Estimates from a network trained on simulations for real and hypothetical materials

[ML-DFT-r2SCAN] Pt, Cr at infinite dilution: solution energy E_sol (elemental solute reference) = -1.54 eV